Surrogate-model predictions

- periclase (MgO), C–F complex (C_i–F_i): ML-estimated HSE06 pairing energy ((C_i–F_i)⁻¹ formed from C_i⁰ + F_i⁻¹, positive = bound) 0.82 eV
- 4H-SiC, Re–Ti complex (Re_C–Ti_Si): surrogate HSE06 (remark: shallow levels aren't counted) acceptor ionization energy (−1/0) 2.86 eV
- hexagonal GaN, Mn–K complex (Mn_Ga–K_i): surrogate HSE06 pairing energy (neutral defects, positive = bound) 2.31 eV
- β-Si3N4, interstitial O (O_i) diffusion, 2+ charge state: ML-HSE06 migration barrier 1.58 eV
- diamond cubic Si (Fd-3m), Cu–F complex (Cu_i–F_i): ML-estimated HSE06 (remark: shallow levels aren't counted) (0/+2) thermodynamic transition level above the valence band edge 0.27 eV
- rock-salt TiC, Zr–vacancy pair moving on the Ti sublattice: ML-r2SCAN migration barrier 5.18 eV
- ZrSiO4 (I4_1/amd), Hf–Y complex (Hf_Zr–Y_Zr): surrogate HSE06 pairing energy (neutral defects, positive = bound) 0.13 eV
- bixbyite In2O3 (Ia-3), P on In's site next to interstitial H: surrogate HSE06 pairing energy ((P_In–H_i)⁺¹ formed from P_In⁰ + H_i⁺¹, positive = bound) 1.13 eV
- wurtzite BeO (P6_3mc), Zr–vacancy complex (Zr_Be–V_O): estimated HSE06 pairing energy ((Zr_Be–V_O)⁺¹ formed from Zr_Be⁺¹ + V_O⁰, positive = bound) 3.12 eV
- CaF2 (Fm-3m), Mg–Si complex (Mg_Ca–Si_Ca): estimated HSE06 pairing energy ((Mg_Ca–Si_Ca)⁻³ formed from Mg_Ca⁻¹ + Si_Ca⁻², positive = bound) 0.38 eV
- β-Ga2O3, Be–O complex (Be_Ga–O_i): ML-estimated HSE06 (remark: shallow levels aren't counted) (−3/−1) thermodynamic transition level above the valence band edge 3.87 eV
- rutile SnO2, Sc–Na complex (Sc_Sn–Na_i): estimated HSE06 pairing energy ((Sc_Sn–Na_i)⁰ formed from Sc_Sn⁻¹ + Na_i⁺¹, positive = bound) 0.68 eV
- bulk 2H-MoS2, interstitial Ni (Ni_i) diffusion, 2+ charge state: surrogate r2SCAN migration barrier 1.09 eV
- zinc-blende GaSb, interstitial Pt (Pt_i) diffusion, neutral charge state: ML-predicted r2SCAN migration barrier 0.51 eV
- sinoite (Si2N2O), Ba–P complex (Ba_Si–P_Si): ML-HSE06 pairing energy (neutral defects, positive = bound) 4.85 eV
- cubic BN, C–Cl complex (C_B–Cl_i): estimated HSE06 pairing energy (neutral defects, positive = bound) 3.12 eV